## orthorhombic InZn2CuS4 (space group Pmn21, No. 31)
ML-r2SCAN+D4 results
shear modulus: 30.8 GPa

## Sc3AlMo4CS4 (space group Cm)
ML-r2SCAN results
shear modulus: 73 GPa

## rhombohedral Zn3Cu2Ni2Ge (space group R-3m, No. 166)
ML-r2SCAN results
shear modulus: 38.5 GPa

## orthorhombic Re3Mo25 (space group Amm2, No. 38)
ML-r2SCAN results
shear modulus: 130 GPa